- BaCePtSi (R3m): ML-r²SCAN+rVV10 lowest-energy plasmon 10.9 eV
- Pa3Zr2N5 (R-3m): ML-r2SCAN lowest-energy plasmon 14.3 eV
- Ti5MnRh4 (P4/mmm, tetragonal): ML-r2SCAN lowest-energy plasmon 10.7 eV
- LaMgO3 (R-3c): ML-r²SCAN+U lowest-energy plasmon 2.1 eV
- Sr5In4Sn (P4/mmm, tetragonal): ML-r2SCAN lowest-energy plasmon 10.3 eV
- La3Zr3Fe2IrC7 (P2/m, monoclinic): ML-r2SCAN lowest-energy plasmon 14.4 eV
- ZrN2Sc (P2/m, monoclinic): ML-r2SCAN lowest-energy plasmon 2.4 eV
- Ba2Zn3Si5 (P-4m2, tetragonal): ML-r2SCAN lowest-energy plasmon 12.7 eV
- ScCaFe4 (F-43m): ML-r2SCAN lowest-energy plasmon 9.0 eV
- Mg2TiN (Cmcm, orthorhombic): ML-r2SCAN lowest-energy plasmon 13.0 eV
- NdPd2Si2 (I4/mmm, tetragonal): ML-r2SCAN lowest-energy plasmon 15.2 eV
- La4MgPd5 (P4/mmm, tetragonal): ML-r2SCAN lowest-energy plasmon 10.4 eV